{"compound": "RuPS3", "space_group": "Pnma", "system": "(101) surface, from the bulk band edges", "method": "ML-HSE06", "IP [eV]": 5.7}
{"compound": "YBO3", "space_group": "R-3c", "system": "(01-12) surface, from the bulk band edges", "method": "ML-HSE06", "IP [eV]": 8.2}
{"compound": "NbYSr₂O₆(111) surface", "space_group": "Fm3̄m", "system": "from the bulk band edges", "method": "ML-r²SCAN", "IP [eV]": 3.3}
{"compound": "Mg4Al2P4O17", "space_group": "P-1", "system": "(111) surface, from the bulk band edges", "method": "ML-HSE06", "IP [eV]": 8.5}
{"compound": "HgLiPS₄(110) surface", "space_group": "Pna2₁", "system": "from the bulk band edges", "method": "ML-HSE06", "IP [eV]": 6.8}
{"compound": "BeGeAs2", "space_group": "I-42d", "system": "(101) surface, from the bulk band edges", "method": "ML-r²SCAN", "IP [eV]": 4.7}
{"compound": "Cs₄Sb₄SeS₇O₃₂(101̄1) surface", "space_group": "P3̄m1", "system": "from the bulk band edges", "method": "ML-r²SCAN", "IP [eV]": 7.0}
{"compound": "Bi2Se2S", "space_group": "Pnma", "system": "(001) surface, from the bulk band edges", "method": "ML-r²SCAN+rVV10", "IP [eV]": 5.7}
{"compound": "ScAgCaSe₃(201̄) surface", "space_group": "P2₁/m", "system": "from the bulk band edges", "method": "ML-r²SCAN+rVV10", "IP [eV]": 4.9}
{"compound": "AuYO₂(010) surface", "space_group": "Pbcm", "system": "from the bulk band edges", "method": "ML-r²SCAN+rVV10", "IP [eV]": 5.5}
{"compound": "WO2", "space_group": "P212121", "system": "(011) surface, from the bulk band edges", "method": "ML-r²SCAN", "IP [eV]": 4.7}
{"compound": "ZrZnLa₂O₆(21̄1̄6) surface", "space_group": "R3̄", "system": "from the bulk band edges", "method": "ML-r²SCAN", "IP [eV]": 5.6}
{"compound": "Ge₆Sb₂Te₃Se₆(110) surface", "space_group": "C2/c", "system": "from the bulk band edges", "method": "ML-r²SCAN+rVV10", "IP [eV]": 4.8}
{"compound": "NH4RbCd2F6", "space_group": "Pmn21", "system": "(120) surface, from the bulk band edges", "method": "ML-r²SCAN+rVV10", "IP [eV]": 7.2}
{"compound": "P₂NbO₆(100) surface", "space_group": "P4₂/mnm", "system": "from the bulk band edges", "method": "ML-HSE06", "IP [eV]": 6.0}
{"compound": "wurtzite-derived MoZn₃N₄(100) surface", "system": "from the bulk band edges", "method": "ML-HSE06", "IP [eV]": 6.2}
{"compound": "Co₂Na₃F₇(100) surface", "space_group": "C2", "system": "from the bulk band edges", "method": "ML-r²SCAN+U", "IP [eV]": 5.3}
{"compound": "RhMnKCl₆(112̄2) surface", "space_group": "P312", "system": "from the bulk band edges", "method": "ML-r²SCAN+U+rVV10", "IP [eV]": 6.7}
{"compound": "Ba6Hg3Te3As8", "space_group": "Ibam", "system": "(130) surface, from the bulk band edges", "method": "ML-r²SCAN+rVV10", "IP [eV]": 3.9}
{"compound": "W₃AlSc₃S₁₃(010) surface", "space_group": "P1̄", "system": "from the bulk band edges", "method": "ML-HSE06", "IP [eV]": 6.0}
{"compound": "InYFr₂Br₆(100) surface", "space_group": "Fm3̄m", "system": "from the bulk band edges", "method": "ML-HSE06", "IP [eV]": 5.3}
{"compound": "Si₂O₃Se(201) surface", "space_group": "C2", "system": "from the bulk band edges", "method": "ML-r²SCAN", "IP [eV]": 8.0}
{"compound": "CsBaSeF(102) surface", "space_group": "P4/nmm", "system": "from the bulk band edges", "method": "ML-HSE06", "IP [eV]": 4.3}
{"compound": "LiNO3", "space_group": "R-3c", "system": "(10-11) surface, from the bulk band edges", "method": "ML-r²SCAN", "IP [eV]": 7.4}